Within ML-r²SCAN+rVV10 with HSE06 band edges, orthorhombic LaRhO3 (110) on top of monoclinic BiVO4 (11-1) is found to have a valence band lineup (LaRhO3 measured from BiVO4) of 1.05 eV. non-crystalline Mg0.31Si0.3Ta0.28Al0.11OxNy (N/(N+O) = 0.4) was studied in ML-HSE (remark: a learned potential made the glass), where its predicted E_gap (incl. tail states) equals 3.62 eV. a-ZrO2 with a crystalline Ti3ZrC4 metal gate, with 7 interfacial O atoms per nm² was studied in ML-r²SCAN (remark: a learned potential made the glass), where its W_sep (unrelaxed) equals 3.46 J m-2. Within ML-r²SCAN+rVV10, a Pu2Se5(001) slab (Cmcm) is found to have a work function φ of 5.48 eV. the rutile-structured TiO2 (101)/Ti (0001) interface was studied in ML-r²SCAN+rVV10 with HSE06 band edges, where its φBn equals 0.38 eV. Within ML-r²SCAN+rVV10, P-3m1 PtSe2(0001) on Pnma SnSe(100) (remark: this method failed a lab check) is found to have an interface separation energy of 0.39 J m-2. Within ML-r²SCAN, amorphous Co59Ga28Zr13 (remark: a learned potential made the glass) is found to have a mass density of 8.28 g/cm3. non-crystalline Mg0.39Ga0.31B0.3OxNy (N/(N+O) = 0.59) was studied in ML-r²SCAN+rVV10 (remark: a learned potential made the glass), where its mass density equals 3.47 g/cm3. YTePd5S (Cm) was studied in ML-GGA-PBEsol, where its room-temperature resistivity equals 69 uOhm cm. Within ML-r²SCAN+rVV10, BL CdC4N2H4Cl2 (remark: this method failed a lab check) is found to have a separation work of 0.323 J m-2. the cubic TiN (100)/orthorhombic LaFeO3 (110) interface was studied in ML-r²SCAN+rVV10 (remark: this method failed a lab check), where its interface separation energy equals 1.51 J m-2. Within ML-r²SCAN+rVV10, non-crystalline SiO2-La2O3-TiO2 (27.6 mol% TiO2 and 14.9 mol% La2O3, balance SiO2) (remark: a learned potential made the glass) is found to have a modulus of elasticity of 78 GPa.